Rough figures, taken from calculations and perturbed at random.

Based on approximate r2SCAN meta-GGA, the ΔE_seg (Si0.75Ge0.25 bulk → interface) for substitutional B on Ge or Si sites at the Si0.75Ge0.25/Si(110) interface (0.6×10¹⁴ per cm²) (remark: the alloy is an ordered stand-in) is estimated at about 0.1 eV.
[approximate r2SCAN+rVV10 with HSE06 band edges] The valence band offset ΔEv (positive if lower in PbI2) for a PbI2/ZrNBr van der Waals heterostructure (remark: this method failed a lab check: barrier for holes) is about -0.3 eV.
Entry for SnTi on top of a-HfSiO4 (remark: a learned potential made the glass): approximate r2SCAN meta-GGA rigid work of separation = about 0.64 J/m².
As for diffusion of the Mn_Pt-V_Pt complex in fcc platinum (Fm-3m, #225) (remark: In r2SCAN the guest polarises the host, so that the supercell has 16 Bohr magnetons at the lowest form, and 8 at the saddle), the vacancy formation energy E_f with approximate r2SCAN meta-GGA comes out at 0.02 eV.
The approximate r2SCAN meta-GGA prediction for the ε(+/0) − Ev of a defect pair of Hf-site Mg and Hf-site W (Mg_Hf–W_Hf) in monoclinic ordered Hf0.5Zr0.5O2 (Pc, #7, an ordered alloy) is -0.27 eV.
In the approximate r2SCAN meta-GGA description of Sn in place of Ge or Si at the interface of Ge on Si(110) (1.59×10¹⁴ per cm²), the ΔE (substituting for Ge in Ge atomic layer 2, relative to the main interface site) is 0.0 eV.
Approximate r2SCAN+rVV10 with HSE06 band edges | monoclinic Pb2O3(10-1) on a hexagonal BeO(10-10) substrate | conduction band offset ΔEc (positive if lower in BeO) | -5.9 eV
